Surrogate-model predictions

Compound & Space group & Case & Functional & Remark & Result \\
\hline
Ga2O3 & C2/m & Ni migration by the interstitial mechanism, β-phase, charge +3 & ML-r2SCAN meta-GGA & - & migration barrier 0.51 eV \\
zinc-blende SiGe & F-43m, #216 & F–Sc complex (F_Ge–Sc_Ge), ordered alloy phase & ML-estimated HSE06 hybrid DFT & shallow levels aren't counted & trap depth E_c − E_t (+2/+1) 0.76 eV \\
monoclinic InGaZnO4 (IGZO) & P2/m, #10 & Cd–Li complex (Cd_Ga–Li_i), ordered alloy phase & estimated HSE06 hybrid DFT & - & binding energy of the complex (energy released on pairing) for (Cd_Ga-Li_i)• formed from Cd_Ga× + Li_i• 0.18 eV \\
monoclinic HfO2 (hafnia) & P2_1/c, #14 & migration of the P_O–Va_O pair, monoclinic, q = -1 & estimated r2SCAN meta-GGA & - & migration barrier 3.22 eV \\
beta-silicon nitride & - & Lu–Mg complex (Lu_Si–Mg_Si) & ML-estimated HSE06 hybrid DFT & shallow levels aren't counted & trap level E_t − E_v (-2/-3) 2.55 eV \\
alpha-gallium(III) nitride & - & Cd–Nb complex (Cd_Ga–Nb_Ga) & ML-HSE06 hybrid DFT & - & binding energy of the complex (energy released on pairing) for neutral pair from neutral constituents 2.92 eV \\
diamond cubic silicon & Fd-3m, #227 & C–Si complex (C_Si–Si_i) & estimated HSE06 hybrid DFT & shallow levels aren't counted & trap level E_t − E_v (0/-1) 1.02 eV \\
diamond-cubic Ge & Fd-3m & Cu on Ge's site next to a vacancy of Ge & estimated HSE06 hybrid DFT & shallow levels aren't counted & trap level E_t − E_v (-2/-3) 0.62 eV \\
monoclinic HfZrO4 (HZO) & Pc, #7 & Fe–Zn complex (Fe_Zr–Zn_Hf), ordered alloy phase & estimated HSE06 hybrid DFT & - & binding energy of the complex (energy released on pairing) for neutral pair from neutral constituents 0.66 eV \\
cubic gallium(III) arsenide & - & Cd–Mg complex (Cd_Ga–Mg_Ga) & ML-estimated HSE06 hybrid DFT & shallow levels aren't counted & trap level E_t − E_v (-1/-2) 0.29 eV \\
Cu2O & Pn-3m & Al on Cu's site next to I on O's site & ML-estimated HSE06 hybrid DFT & shallow levels aren't counted & trap level E_t − E_v (+2/+1) 0.3 eV \\
hexagonal SiC (silicon carbide) & P6_3mc, #186 & Cr interstitial migration, 4H, q = +2 & surrogate r2SCAN meta-GGA & - & migration barrier 3.1 eV \\
monoclinic zirconium dioxide & P2_1/c, #14 & In–N complex (In_Zr–N_O) & ML-HSE06 hybrid DFT & shallow levels aren't counted & trap level E_t − E_v (+2/+1) 1.82 eV \\
alpha-aluminum oxide & R-3c, #167 & Be–Hf complex (Be_Al–Hf_Al) & ML-predicted HSE06 hybrid DFT & - & binding energy of the complex (energy released on pairing) for (Be_Al-Hf_Al)′′ formed from Be_Al′ + Hf_Al′ 0.08 eV \\
sphalerite-type cadmium telluride & - & Na–Cu complex (Na_Cd–Cu_i) & ML-HSE06 hybrid DFT & - & binding energy of the complex (energy released on pairing) for (Na_Cd-Cu_i)× formed from Na_Cd′ + Cu_i• 0.49 eV \\
cubic scandia & - & N–Sr complex (N_O–Sr_Sc) & ML-HSE06 hybrid DFT & shallow levels aren't counted & trap level E_t − E_v (+4/+3) 0.28 eV \\
cubic boron arsenide & F-43m, #216 & Al–Re complex (Al_B–Re_B) & surrogate HSE06 hybrid DFT & - & binding energy of the complex (energy released on pairing) for (Al_B-Re_B)• formed from Al_B× + Re_B• 0.13 eV \\
cubic yttria & Ia-3, #206 & S–H complex (S_O–H_i) & surrogate HSE06 hybrid DFT & shallow levels aren't counted & trap level E_t − E_v (+3/+1) 1.41 eV \\
hexagonal lanthana & - & C–N complex (C_O–N_i) & estimated HSE06 hybrid DFT & shallow levels aren't counted & trap level E_t − E_v (+5/+3) 2.35 eV \\
zinc-blende ZnS & - & Be–Cl complex (Be_Zn–Cl_i) & ML-predicted HSE06 hybrid DFT & shallow levels aren't counted & trap depth E_c − E_t (0/-1) 2.1 eV \\
bixbyite indium(III) oxide & - & Be–Cr complex (Be_In–Cr_i) & ML-HSE06 hybrid DFT & - & binding energy of the complex (energy released on pairing) for (Be_In-Cr_i)•• formed from Be_In′ + Cr_i••• 2.48 eV \\
zinc-blende gallium(III) phosphide & F-43m, #216 & Fe–Ta complex (Fe_Ga–Ta_Ga) & ML-estimated HSE06 hybrid DFT & shallow levels aren't counted & trap level E_t − E_v (+1/0) 1.13 eV \\
tetragonal ZrSiO4 (zirconium orthosilicate) & I4_1/amd, #141 & Ta interstitial migration, zircon-type, q = +2 & ML-r2SCAN meta-GGA & - & migration barrier 0.52 eV \\
tetragonal InGaAs2 & P-4m2, #115 & Ti interstitial migration, ordered zinc-blende, q = +1 & surrogate HSE06 hybrid DFT & - & migration barrier 0.99 eV \\